{"formula": "film of Pt(001) on Mo-terminated Mo3Si(001) (A15 structure)", "xc": "ML-r2SCAN+rVV10", "remark": "this method failed a lab check", "work of adhesion (capped at twice the metal surface energy) [J m-2]": 4.92}
{"formula": "film of Sr(111) on AlF3(10−10) (rhombohedral trifluoride structure)", "xc": "ML-r2SCAN+rVV10", "remark": "this method failed a lab check", "work of adhesion (capped at twice the metal surface energy) [J m-2]": 0.68}
{"formula": "film of Sr(111) on LaScO3(010) (orthorhombic perovskite structure)", "xc": "ML-r2SCAN+rVV10", "remark": "this method failed a lab check", "work of adhesion (capped at twice the metal surface energy) [J m-2]": 0.87}
{"formula": "film of Re(0001) on YB6(111) (calcium hexaboride structure)", "xc": "ML-r2SCAN+rVV10", "remark": "this method failed a lab check", "work of adhesion (capped at twice the metal surface energy) [J m-2]": 3.10}
{"formula": "film of Na(110) on LiTaO3(11−20) (lithium niobate structure)", "xc": "ML-r2SCAN+rVV10", "remark": "this method failed a lab check", "work of adhesion (capped at twice the metal surface energy) [J m-2]": 0.54}
{"formula": "film of Al3Sc(111) on PbF2(111) (fluorite structure)", "xc": "ML-r2SCAN+rVV10", "remark": "this method failed a lab check", "work of adhesion (capped at twice the metal surface energy) [J m-2]": 0.81}
{"formula": "AgMg(110) on In2O3(11−20) (corundum structure)", "xc": "ML-r2SCAN+rVV10", "remark": "this method failed a lab check", "work of adhesion (capped at twice the metal surface energy) [J m-2]": 1.83}
{"formula": "film of Fe(110) on ZrSi(210) (FeB structure)", "xc": "ML-r2SCAN+rVV10", "remark": "this method failed a lab check", "work of adhesion (capped at twice the metal surface energy) [J m-2]": 3.59}
{"formula": "film of Pt3Sn(111) on YF3(010) (β-YF3 structure)", "xc": "ML-r2SCAN+rVV10", "remark": "this method failed a lab check", "work of adhesion (capped at twice the metal surface energy) [J m-2]": 0.395}
{"formula": "Ga(010) on BaF2(110) (fluorite structure)", "xc": "ML-r2SCAN+rVV10", "remark": "this method failed a lab check", "work of adhesion (capped at twice the metal surface energy) [J m-2]": 0.342}
{"formula": "film of Cu(001) on TiSi2(001) (C49 structure)", "xc": "ML-r2SCAN+rVV10", "remark": "this method failed a lab check", "work of adhesion (capped at twice the metal surface energy) [J m-2]": 3.09}
{"formula": "film of Na(110) on ZrSiO4(100) (zircon structure)", "xc": "ML-r2SCAN+rVV10", "remark": "this method failed a lab check", "work of adhesion (capped at twice the metal surface energy) [J m-2]": 0.53}
{"formula": "film of Cu(001) on TiC(110) (rock salt structure)", "xc": "ML-r2SCAN+rVV10", "remark": "this method failed a lab check", "work of adhesion (capped at twice the metal surface energy) [J m-2]": 3.68}
{"formula": "film of Ta(110) on Mo-terminated SrMoO3(001) (cubic perovskite structure)", "xc": "ML-r2SCAN+rVV10", "remark": "this method failed a lab check", "work of adhesion (capped at twice the metal surface energy) [J m-2]": 3.50}
{"formula": "film of Cu(111) on SrF2(110) (fluorite structure)", "xc": "ML-r2SCAN+rVV10", "remark": "this method failed a lab check", "work of adhesion (capped at twice the metal surface energy) [J m-2]": 0.462}
{"formula": "film of Be(0001) on W-terminated WC(0001) (tungsten carbide structure)", "xc": "ML-r2SCAN+rVV10", "remark": "this method failed a lab check", "work of adhesion (capped at twice the metal surface energy) [J m-2]": 4.02}